Learned estimates of DFT results for possibly hypothetical materials (not calculations):

ML-r2SCAN+rVV10 predicts that a Ge2As2Se5(111) slab [P2_12_12] has an IP of 5.24 eV.
ML-DFT (r2SCAN) gives a CdH2(116) slab [I-42d] a surface energy γ of 0.22 J/m².
ML-HSE06 with spin-orbit coupling where it matters, over all directions predicts that In3CdSiSb5 [P2_1] has an electron effective mass m* of 0.052 m₀.
ML-DFT (r2SCAN) gives IrBiSn2Ba4C2O15 [P-1] (temp. 300 K) a lattice contribution to thermal conductivity in the isotopically pure limit of 1.27 W/(m K).
ML-r2SCAN+rVV10 predicts that Mg3Sb2S6 [R3] (temp. 300 K) has a lattice contribution to thermal conductivity in the isotopically pure limit of 2.14 W/(m K).
ML-r2SCAN with HSE06's shift gives a-Sb–Te–Se (58 at.% Sb, 34 at.% Te and 8 at.% Se) (remark: a learned potential made the glass; this method failed a lab check) an estimated optical gap E_opt from Tauc extrapolation of 0.41 eV.
ML-r2SCAN+rVV10 with HSE06 band edges gives cubic YSe(100) on top of orthorhombic AlGaN2(010) [wurtzite (10-10)] (remark: this method failed a lab check) an electron barrier height of 1.70 eV.
ML-r2SCAN+rVV10 predicts that Bi8S9 [R-3m] has a bulk modulus B of 36.6 GPa.